Estimated by a model fitted to DFT

crystal; symmetry; case; functional; result
zinc-blende InP; -; cadmium substituting for indium next to interstitial sodium; ML-predicted HSE06; binding energy for Cd_In(-1) + Na_i(+1) → Cd_In–Na_i(0) 0.43 eV
monoclinic HfO2; -; Mn at an interstitial site with In occupying one Hf site as its nearest neighbour; ML-HSE06; reaction energy gain for In_Hf(-1) + Mn_i(+5) → In_Hf–Mn_i(+4) 1.62 eV
diamond cubic Si; Fd-3m; In at a Si site next to Zn on the Si site; ML-estimated HSE06; complex binding energy, In_Si(0) + Zn_Si(+1) → In_Si–Zn_Si(+1) 1.47 eV
rhombohedral LaAlO3; R-3c; Na in place of one Al atom beside As replacing an O atom; surrogate HSE06; stabilization energy of the pair in As_O(-1) + Na_Al(-2) → As_O–Na_Al(-3) -0.25 eV
4H-SiC; P63mc; Cl on the C site next to an extra, interstitial Cu atom; estimated HSE06; reaction energy gain for Cl_C(0) + Cu_i(-1) → Cl_C–Cu_i(-1) 1.24 eV
alpha-Al2O3; R-3c; Hf on Al's site next to W on Al's site; ML-HSE06; binding energy (Fermi level at the valence band's top) -1.25 eV
hexagonal GaN; -; one Mn atom in place of a host Ga atom immediately neighbouring Fe at a site normally held by Ga; ML-predicted HSE06; energy lowering upon pairing, Fe_Ga(0) + Mn_Ga(0) → Fe_Ga–Mn_Ga(0) 0.22 eV
monoclinic ZrO2; -; In_Zr-N_O complex; surrogate HSE06; binding energy (positive if they attract) (In_Zr(-1) + N_O(+5) → In_Zr–N_O(+4)) 1.61 eV
anatase TiO2; -; Nb substituting for Ti in the first coordination shell of B at a site normally held by Ti; ML-HSE06; binding energy of the 0 complex 0.23 eV
germanium; -; Te on Ge's site next to interstitial Cl; ML-HSE06; binding energy with the Fermi level at the conduction band's bottom 0.73 eV
α-quartz SiO2; -; Hf-on-Si substitution and As occupying one Si site side by side; surrogate HSE06; binding energy for all-neutral constituents 0.35 eV
β-Si3N4; -; complex of the In-on-Si substitution and a single O interstitial at nearest-neighbour separation; ML-HSE06; binding energy (Fermi level at mid-gap) -0.59 eV
β-Ga2O3; -; W occupying one Ga site paired with the Ni interstitial at nearest-neighbour distance; ML-estimated HSE06; neutral-state association energy 0.4 eV
zinc-blende GaP; F-43m; Cu_Ga-Lu_Ga complex; surrogate HSE06; fixed-charge binding energy (q = -2) 0.09 eV
bixbyite In2O3; -; nearest-neighbor pair of tungsten replacing an indium atom and tellurium substituting for oxygen; estimated HSE06; neutral-state association energy 0.56 eV
wurtzite ZnO; -; Ga in place of one Zn atom next to Zn substituting for O; ML-estimated HSE06; binding energy (positive if they attract) (Ga_Zn(+1) + Zn_O(0) → Ga_Zn–Zn_O(+1)) 0.58 eV